These calculated values have been blurred a little, so none is exact.

For reference, the approximate r2SCAN meta-GGA transition level ε(+1/0) measured from the VBM for a nearest-neighbor As_Ga–B_Ga pair in As1 Ga1 is -0.07 eV.
Our approximate HSE06 hybrid DFT estimate of the three-dimensional migration energy for Zr migration by the vacancy mechanism in AlAs (F-43m, zinc-blende, on Al's site, paired with a vacancy of Al, charge -2) is about 2.1 eV.
Applied to As- or P-site N at the In0.5Ga0.5As-on-InP(001) interface (1.43×10¹⁴ per cm²), approximate HSE06 hybrid DFT gives the dopant energy at the interface relative to that in bulk In0.5Ga0.5As as -0.09 eV.
The entry for diffusion of scandium-site tin via scandium vacancies in cubic O3 Sc2 (Ia-3, cubic, bixbyite, doubly negative) records the approximate HSE06 hybrid DFT highest transition state energy for dopant hopping as 2.47 eV.
For reference, the approximate PBE0 transition level ε(0/-1) measured from the VBM for a nearest-neighbor F_O–Zn_Sn pair in cassiterite (SnO2) is about 1.88 eV.
Note that the approximate HSE06 hybrid DFT metastable transition level ε(-1/-2) measured down from the CBM for C on Al's site in alpha-Al2O3 (R-3c) is 2.12 eV.
For reference, the approximate r2SCAN meta-GGA highest transition state energy for dopant hopping for Pd migration by the vacancy mechanism in Rh (Fm-3m, fcc, on Rh's site, paired with a vacancy of Rh) is 1.0 eV.
Approximate HSE06 hybrid DFT puts the metastable transition level ε(+2/+1) measured down from the CBM for a nearest-neighbor C_O–Ge_Al pair in sapphire (Al2O3) at about 5.13 eV.
